crystal & symmetry & case & method & remark & defect formation energy with E$_F$ halfway between the VBM and CBM [eV] \\
\hline
YMgPO & R$\bar{3}$m, rhombohedral & oxygen monovacancy, in the growth that favours it most & ML-r2SCAN with HSE06 band edges & further charges may be stable & 0.72 \\
NaB$_{13}$C$_2$ & Imma, orthorhombic & phosphorus-on-carbon substitution, in the growth that favours it most & ML-r2SCAN with HSE06 band edges & further charges may be stable & 3.77 \\